Values estimated by a neural network (not first-principles results)

We ran ML-r²SCAN+rVV10 on the Ta(111)–BiOBr monolayer interface and found that its unrelaxed W<sub>sep</sub> is 0.83 J/m2.

We ran ML-r²SCAN+rVV10 on the Ir(111)–SnO monolayer interface and found that its unrelaxed W<sub>sep</sub> is 2.23 J/m2.